At the ML-r2SCAN level, amorphous Si87Sr10Y3 oxide (remark: a learned potential made the glass) shows an energy of formation per atom of -2.98 eV/atom.

According to ML-r2SCAN, amorphous As57Sr25Al18 oxide (remark: a learned potential made the glass) has an energy of formation per atom of -2.46 eV/atom.

According to ML-r2SCAN, amorphous Sb50Y26Sc24 oxide (remark: a learned potential made the glass) has an energy of formation per atom of -2.66 eV/atom.

At the ML-r2SCAN+D3 level, amorphous Mg11As8Se81 (remark: a learned potential made the glass) shows an energy of formation per atom of -0.14 eV/atom.

At the ML-r2SCAN level, Si<sub>0.63</sub>Mg<sub>0.37</sub>O<sub>0.937</sub>N<sub>0.462</sub> glass (remark: a learned potential made the glass) shows an energy of formation per atom of -2.25 eV/atom.

According to ML-r2SCAN+D3, Ge<sub>47</sub>Sb<sub>18</sub>Te<sub>11</sub>Se<sub>24</sub> glass (remark: a learned potential made the glass) has an energy of formation per atom of -0.01 eV/atom.

According to ML-r2SCAN, Te<sub>0.65</sub>Ta<sub>0.24</sub>Al<sub>0.11</sub>O<sub>1.687</sub>N<sub>0.252</sub> glass (remark: a learned potential made the glass) has an energy of formation per atom of -1.85 eV/atom.

At the ML-r2SCAN+D3 level, Si<sub>13</sub>As<sub>21</sub>Te<sub>28</sub>Se<sub>38</sub> glass (remark: a learned potential made the glass) shows an energy of formation per atom of -0.09 eV/atom.

At the ML-r2SCAN+D3 level, amorphous Te42Se58 (remark: a learned potential made the glass) shows an energy of formation per atom of 0.08 eV/atom.

According to ML-r2SCAN+D3, amorphous P10Ge8Sb9Te73 (remark: a learned potential made the glass) has an energy of formation per atom of 0.07 eV/atom.

According to ML-r2SCAN, amorphous Si91La9 oxide (remark: a learned potential made the glass) has an energy of formation per atom of -2.99 eV/atom.

According to ML-r2SCAN+D3, Ge<sub>23</sub>As<sub>11</sub>Te<sub>66</sub> glass (remark: a learned potential made the glass) has an energy of formation per atom of 0.08 eV/atom.